Surrogate-model predictions

We ran ML-predicted HSE06 on Te occupying one O site directly beside one F atom in an interstitial position in β-Ga2O3 [C2/m] and found that its neutral complex dissociation energy is 1.23 eV.

When a nearest-neighbor pair of the Si vacancy and Li at a Si site in β-Si3N4 is calculated with ML-estimated HSE06, the binding energy for Li_Si(-3) + v_Si(-2) → Li_Si–v_Si(-5) is -1.62 eV.

We ran ML-predicted HSE06 on Y on In's site next to interstitial Li in bixbyite In2O3 [Ia-3] and found that its binding energy, neutral complex from neutral partners is 0.01 eV.

We ran ML-HSE06 on the Cl-on-O substitution next to the C_Ti substitutional defect in anatase TiO2 [I41/amd] and found that its binding energy (positive if they attract) (between neutral defects) is 1.28 eV.

When Ga on the Si sublattice directly beside a single Mg atom replacing C in 4H-SiC is calculated with ML-HSE06, the stabilization energy of the pair in Ga_Si(-1) + Mg_C(0) → Ga_Si–Mg_C(-1) is 0.59 eV.

When W on the Al sublattice immediately neighbouring Zn occupying one Al site in wurtzite AlN is calculated with surrogate HSE06, the complex binding energy, W_Al(-1) + Zn_Al(-1) → W_Al–Zn_Al(-2) is -0.4 eV.

We ran ML-estimated HSE06 on a complex of an interstitial Li atom and one C atom in place of a host Si atom at nearest-neighbour separation in α-quartz SiO2 and found that its fixed-charge binding energy for C_Si(0) + Li_i(-1) → C_Si–Li_i(-1) is 2.17 eV.

We ran ML-HSE06 on gallium in place of one zinc atom beside iron at a gallium site in InGaZnO4 [P2/m] (an ordered alloy) and found that its charge-conserving binding energy for Fe_Ga(0) + Ga_Zn(+1) → Fe_Ga–Ga_Zn(+1) is 0.06 eV.